Surrogate-model predictions

{"compound": "antiperovskite Na3OCl(100)/tetragonal K2UO4(001) stack", "method": "ML-predicted r2SCAN+rVV10", "W_sep [J/m2]": 0.69}
{"compound": "P63/mmc La(0001) on Pm-3m Sc3InN(110)", "method": "ML-predicted r2SCAN+rVV10", "W_sep [J/m2]": 1.91}